Values estimated by a neural network for real and hypothetical materials:

Crystal; Functional; Remark; Shift in threshold voltage [V]
amorphous SiO2/HfO2 stack with an oxide layer whose cations are 50% niobium and 50% titanium; ML-r2SCAN meta-GGA; "a learned potential made the glass; this method failed a lab check; the HfO2 is largely crystalline"; -0.164